Estimates, from a fitted model

As for CdRuO3 (R-3c), its ML-estimated bulk modulus is 208 gigapascals.
As for Co85Ge15, its ML-estimated bulk modulus is 165 gigapascals.
As for ZrCoFe, its ML-estimated bulk modulus is 257 gigapascals.
As for Ta0.19W0.81B, its ML-estimated bulk modulus is 360 gigapascals.